Calculated results with some random noise added

When an yttrium–oxygen divacancy in cubic Y2O3 is calculated with approximate hybrid DFT (HSE06), the (−2/−1) charge transition level below the CBM is 1.27 eV.
We ran approximate hybrid DFT (HSE06) on interstitial H adjacent to a Sn atom occupying an In lattice site in CuAu-type In0.5Ga0.5As (an ordered alloy) and found that its (0/+2) charge transition level below the CBM is 0.07 eV.
We ran approximate hybrid DFT (HSE06) on C on Al's site next to N on O's site in α-Al2O3 (space group R-3c) (remark: C_Al–N_O(+4) has rearranged away from the named sites) and found that its (0/+4) charge transition level below the CBM is 6.61 eV.
When an Y atom occupying a Hf lattice site adjacent to a Ti atom occupying a Hf lattice site in ordered Hf0.5Zr0.5O2 (space group Pc) (an ordered alloy) is calculated with approximate hybrid DFT (HSE06) (remark: the host may rearrange around Ti_Hf–Y_Hf(+1)), the (0/+1) charge transition level below the CBM is 4.39 eV.
When an O vacancy adjacent to a Si atom occupying a Hf lattice site in polar orthorhombic HfO2 (space group Pca21) is calculated with approximate hybrid DFT (HSE06), the (+1/+2) charge transition level below the CBM is 2.22 eV.
When interstitial H adjacent to interstitial H in α-quartz SiO2 (space group P3221) is calculated with approximate hybrid DFT (HSE06) (remark: the host may rearrange around H_i–H_i(-2)), the (−2/0) charge transition level below the CBM is 0.27 eV.
When interstitial H adjacent to an As atom occupying a Ge lattice site in argutite (GeO2) is calculated with approximate hybrid DFT (HSE06), the (0/+2) charge transition level below the CBM is 0.62 eV.
We ran approximate hybrid DFT (HSE06) on Ge on Si's site next to interstitial Fe in diamond cubic Si (space group Fd-3m) and found that its (0/+1) charge transition level below the CBM is 0.32 eV.
We ran approximate hybrid DFT (HSE06) on a N atom occupying an O lattice site adjacent to a C atom occupying an O lattice site in m-ZrO2 (remark: a level of C_O–N_O may be missing) and found that its (−3/+1) charge transition level below the CBM is 1.25 eV.